Estimates from a network trained on simulations

When LiRb2Mg2F7 [C2] is calculated with ML-HSE, the predicted bandgap is 9.2 eV.
When NbPt12Ga3 [P4/mmm] is calculated with ML-r²SCAN, the modulus of elasticity in shear is 84 GPa.